formula, functional, free energy of grain boundary segregation [eV]
Tl in the Mo matrix (T = 550 K), ML-r²SCAN, -1.37